A fitted model's guesses

Task: estimate the ML-r2SCAN meta-GGA result for a-Fe₅₃Co₂₅Zr₁₃Ta₉ (at.%) (remark: a learned potential made the glass).
Answer: material density 8.88 g/cm^3

Q: What does ML-r2SCAN+rVV10 give for ThO₂(110) (fluorite structure) with an Au(111) overlayer (remark: this method failed a lab check)?
A: The interface separation energy is 0.81 J/m².